Estimated by a model fitted to DFT

Al(100) (Fm-3m) deposited on BaWO4(001) (I41/a) was studied in ML-estimated r2SCAN+rVV10 (remark: this method failed a lab check: work of separation), where its interfacial work of separation equals 0.6 J/m^2.
Within ML-estimated r2SCAN+rVV10, Pm-3m KNiF3(100) on P21/m HfSe3(101) is found to have an interfacial work of separation of 0.5 J/m^2.
BaWO4(101) (I41/a) deposited on BaO2(110) (I4/mmm) was studied in ML-estimated r2SCAN+rVV10, where its interfacial work of separation equals 0.6 J/m^2.
Within ML-estimated r2SCAN+rVV10, Pm-3m TmIn3(100) on I4/mmm In(001) is found to have an interfacial work of separation of 1.7 J/m^2.